Machine-learning estimates, not calculations

estimated r2SCAN gives F(O) diffusing via V(O) carrying total charge +3 in rutile TiO2 a migration barrier of 0.97 eV. ML-predicted r2SCAN gives migration of interstitial yttrium in GaAs [F-43m] (zinc-blende, charge +1) an energy barrier for diffusion (excluding formation) of 1.52 eV. ML-predicted HSE06 predicts that Ge_Cd + V_Cd complex [-2] in zinc-blende CdTe has a long-range migration barrier of 1.71 eV. ML-r2SCAN gives tantalum migration by the interstitial mechanism in La2O3 [P-3m1] (hexagonal, charge 0) a migration barrier of 1.35 eV. ML-predicted r2SCAN gives Ag(i) in the +1 charge state in ZrO2 (tetragonal) a diffusion barrier of 1.7 eV. ML-estimated HSE06 gives the interstitial Mn atom, q = +1 in Y2O3 (bixbyite) a rate-limiting migration barrier of 0.84 eV. ML-estimated r2SCAN predicts that vacancy-mediated Cd diffusion in In2O3 [Ia-3] (bixbyite, on In's site, paired with a vacancy of In, charge -4) has a migration barrier of 2.09 eV. ML-HSE06 predicts that Cl on O moving with a neighbouring V_O in charge state +1 in SrTiO3 [I4/mcm] (tetragonal) has a kinetic barrier to long-range diffusion of 1.96 eV. ML-r2SCAN gives F(Si) diffusing via V(Si) in fluorite-type CoSi2 a kinetic barrier to long-range diffusion of 1.92 eV. ML-estimated r2SCAN gives mobile interstitial Ru with charge +1 in ZnTe [F-43m] (zinc-blende) a rate-limiting migration barrier of 0.81 eV. surrogate r2SCAN predicts that the +5 state of the interstitial Ta atom in rhombohedral LaAlO3 has an activation energy for migration of 3.28 eV. estimated r2SCAN gives interstitial Zr diffusion in Sc2O3 [Ia-3] (bixbyite, charge +4) a kinetic barrier to long-range diffusion of 2.37 eV. ML-estimated HSE06 predicts that vacancy-assisted Cr on Si sites (with V_Si), q = -2 in SiC (4H) has a long-range migration barrier of 3.88 eV. surrogate HSE06 predicts that vacancy-mediated P diffusion in BeO [P63mc] (wurtzite, on O's site, paired with a vacancy of O, charge -1) has a migration barrier of 5.13 eV. ML-HSE06 gives Y-site Nb with an adjacent Y vacancy in the -1 charge state in YOF [R-3m] (rhombohedral) a long-range migration barrier of 3.45 eV. ML-estimated r2SCAN gives interstitial niobium diffusion in Y3Al5O12 [Ia-3d] (garnet, charge +1) a kinetic barrier to long-range diffusion of 1.16 eV.